# Approximate values from a learned model

We ran ML-r2SCAN+rVV10 on orthorhombic HfO(C₂O₄) (space group Pnma, no. 62) and found that its E_form is -2.1 eV/atom.
We ran ML-r2SCAN on orthorhombic La₈MgGa₂ intermetallic (space group Immm, no. 71) and found that its E_form is -0.2 eV/atom.